* monoclinic Ta6Po10Sb4O5 (space group P21/m, no. 11): ML-r2SCAN meta-GGA bare plasma frequency ωpl 1.90 eV
* orthorhombic V4AlCBi (space group Cmcm, no. 63): ML-r2SCAN meta-GGA bare plasma frequency ωpl 1.75 eV
* tetragonal YSc2GeC (space group P4/mmm, no. 123): ML-r2SCAN meta-GGA bare plasma frequency ωpl 3.25 eV
* orthorhombic Ti8CuAl2 (space group Immm, no. 71): ML-r2SCAN meta-GGA bare plasma frequency ωpl 1.88 eV
* TaReB (space group C2/m): ML-r2SCAN meta-GGA bare plasma frequency ωpl 4.02 eV
* Ba3TaGa11B (space group I4/mmm): ML-r2SCAN meta-GGA bare plasma frequency ωpl 3.32 eV
* tetragonal YCu4Al8 (space group I4/mmm, no. 139): ML-r2SCAN meta-GGA bare plasma frequency ωpl 4.53 eV
* orthorhombic Sc3Zn (space group Immm, no. 71): ML-r2SCAN meta-GGA bare plasma frequency ωpl 2.86 eV
* orthorhombic Ag6PdSn2 (space group Immm, no. 71): ML-r2SCAN meta-GGA bare plasma frequency ωpl 5.79 eV
* hexagonal Hf4ZnGaN2 (space group P-6m2, no. 187): ML-r2SCAN meta-GGA bare plasma frequency ωpl 3.70 eV
* orthorhombic SrGeIn2 (space group Cmcm, no. 63): ML-r2SCAN meta-GGA bare plasma frequency ωpl 3.69 eV
* rhombohedral Au3Cd2Ga2 (space group R-3m, no. 166): ML-r2SCAN meta-GGA bare plasma frequency ωpl 6.86 eV